Surrogate-model predictions

{"formula": "Tl(0001) on MgB-ended MgB2(10−14) (aluminium diboride structure)", "xc": "ML-r2SCAN+rVV10", "remark": "this method has passed no lab check, and failed one on pairs that react", "work of separation (WoS) [J/m²]": 1.3}
{"formula": "cubic Cu3NbSe4(100)/cubic GaAs(100) interface", "xc": "ML-r2SCAN+rVV10", "work of interfacial separation [J/m²]": 1.03}
{"formula": "cubic HoTe(100)/orthorhombic Sr3P4(100) interface", "xc": "ML-r2SCAN+rVV10", "remark": "this method failed a lab check: work of separation", "work of interfacial separation [J/m²]": 1}
{"formula": "Fm-3m TaC(100) on I41/amd TbPO4(110)", "xc": "ML-r2SCAN+rVV10", "remark": "this method failed a lab check: work of separation", "work of interfacial separation [J/m²]": 0.89}